Rough figures, taken from calculations and perturbed at random

compound & symmetry & system & functional & charge-state transition level (+/0) referenced to the VBM [eV] \\
\hline
alpha-Al2O3 & R-3c & Ca on Al's site next to F on O's site & approximate HSE06 & 0.68 \\